Estimated by a model fitted to DFT

Compound; Space group; System; Method; Remark; Result
cubic CeO2; -; Sb–vacancy defect pair (Sb_Ce–V_Ce); estimated HSE06; shallow levels aren't counted; transition level below conduction band (-1/-3) 2.09 eV
rutile GeO2; -; Sr–H defect pair (Sr_Ge–H_i); estimated HSE06; shallow levels aren't counted; transition level above valence band (+2/+1) 0.08 eV
bixbyite In2O3; Ia-3; O–Zr defect pair (O_In–Zr_In); surrogate HSE06; shallow levels aren't counted; transition level above valence band (+3/+2) 0.46 eV
zinc-blende InP; F-43m; As–Nb defect pair (As_In–Nb_In); surrogate HSE06; shallow levels aren't counted; transition level above valence band (+1/0) 1.07 eV